Surrogate-model predictions

With estimated DFT-HSE06, we obtain for interstitial Be next to interstitial Mn in C (space group Fd-3m) (remark: shallow levels aren't counted) a (0/-1) level relative to the valence band maximum of 5.17 eV.
With ML-predicted DFT-HSE06, we obtain for Ga interstitial migration in bixbyite indium oxide (space group Ia3̄) (triply positive) a migration barrier of 1.06 eV.
With ML-predicted DFT-HSE06, we obtain for Li on Mg's site next to interstitial Cu in MgO (space group Fm-3m) a complex binding energy ((Li_Mg-Cuᵢ)⁺² from Li_Mg⁰ + Cuᵢ⁺², isolated defects minus complex) of 1.73 eV.
With surrogate DFT-r2SCAN, we obtain for migration of the I_O–V_O pair in zircon-type hafnium silicate (space group I4₁/amd) (singly positive) a migration barrier of 4.45 eV.
Calculations on a Ti–Li defect pair (Ti_Hf–Li_Hf) in hafnium oxide (HfO₂) (space group Pca2₁) with ML-predicted DFT-HSE06 yield a complex binding energy ((Li_Hf-Ti_Hf)⁺¹ from Li_Hf⁺¹ + Ti_Hf⁰, isolated defects minus complex) of 0.46 eV.
With ML-predicted DFT-HSE06, we obtain for Ga on O's site next to La on Ga's site in β-Ga2O3 (space group C2/m) a complex binding energy ((Ga_O-La_Ga)⁺⁵ from Ga_O⁺⁵ + La_Ga⁰, isolated defects minus complex) of 0.99 eV.
Calculations on migration of the Fe_Zn–V_Zn pair in zinc telluride (ZnTe) (net charge 0) with ML-predicted DFT-HSE06 yield a migration barrier of 1.4 eV.
Calculations on a Fe–Cr defect pair (Feᵢ–Crᵢ) in silicon (Si) with ML-DFT-HSE06 (remark: shallow levels aren't counted) yield a (+1/0) level's depth below the conduction band minimum of 0.11 eV.